Estimates from a network trained on simulations for possibly hypothetical materials (not first-principles results)

Task: estimate the ML-vdW-DF3-opt2 result for a Th2C(0001) slab [R-3m].
Answer: WF 3.66 eV

Q: What does ML-DFT (r2SCAN) give for a Nb2TaGe(301) slab [I-4]?
A: The WF is 3.85 eV.

Q: What does ML-DFT (r2SCAN) give for a Zr3B4Se(0001) slab [P-6m2]?
A: The WF is 5.11 eV.

Q: What does ML-DFT (r2SCAN) give for a VTaZr4C3N3(010) slab [P1]?
A: The WF is 2.79 eV.